Learned estimates of DFT results for materials that may not exist:

1. Zr3Cu4Ge2 [P-62m], neutral Ge vacancy, Ge-rich: ML-DFT-r2SCAN ΔEf 3.32 eV
2. titanium bismuth tungsten oxide glass (Bi/(Ti+Bi+W) = 0.09, W/(Ti+Bi+W) = 0.03): ML-DFT-r2SCAN (remark: a learned potential made the glass) DC dielectric constant 32.4
3. amorphous Mg51Si49 oxynitride with 12% N: an ML model of a learned potential mass density ρm 2.71 g/cc
4. monoclinic F7OTeV [#8], (111) surface, from the bulk band edges: ML-DFT-HSE06 ionisation energy 10.29 eV
5. MoO3 [P21/c], O migration by the vacancy mechanism, charge: -2, path: the easiest: ML-r2SCAN on a learned potential's paths diffusion barrier 0.81 eV
6. ZnHfON glass (38.8 at.% Zn, 12.2 at.% Hf, 20.6 at.% O and 28.4 at.% N): ML-r2SCAN+rVV10 (remark: a learned potential made the glass) material density 6.95 g/cc
7. tetragonal Na2O4SnSr [#121]: ML-G0W0 with spin-orbit coupling estimated VBM–CBM gap 5.07 eV
8. NaTlZnSiTe4 [C2/c], (001) surface: ML-DFT-r2SCAN ionisation energy 4.98 eV
9. Pm-3n V3Si(111) on Pnma GeS(100): ML-r2SCAN+rVV10 with HSE06 band edges (remark: this method failed a lab check) Schottky barrier Φn 0.72 eV
10. ML arsenene contacted by Pt(111): ML-r2SCAN+rVV10 with HSE06 band edges (remark: this method failed a lab check) Schottky barrier Φn 0.91 eV
11. orthorhombic PtO2(100)/hexagonal CdS(11-20): ML-r2SCAN+rVV10 (remark: this method failed a lab check) W_sep 1.42 J m-2
12. monoclinic B2C2Fe4HfTi2 [#6]: ML-DFT-r2SCAN plasma frequency ωp 1.96 eV
13. tetragonal Hf6O25Sn4Sr5 [#131]: ML-DFT-HSE06 formation energy from the elements -2.94 eV/atom
14. GaP0.5As0.5–Ga0.8125Al0.1875As heterointerface, (001) orientation, at the in-plane lattice constant of In0.375Al0.625As: ML-HSE06 with spin–orbit coupling (remark: this method failed a lab check) valence band step from the second layer to the first layer 0.00 eV
15. film of CrB2 on Ge(111): ML-DFT-r2SCAN interface energy 1.59 J m-2
16. orthorhombic Rh3Sc3Ti2 [#71]: ML-DFT-r2SCAN plasma frequency ωp 3.29 eV